## non-crystalline Si–Sc–O–N (25.9 at.% Si, 10.1 at.% Sc, 58.3 at.% O and 5.8 at.% N)
an ML model of a learned potential results
ρ_mass: 2.65 g/cm3

## Sc2O3 (100)/Ge (110) interface, fit 2
ML-r2SCAN+rVV10 with HSE06 band edges results
valence band offset Ev(Sc2O3) − Ev(Ge): -3.80 eV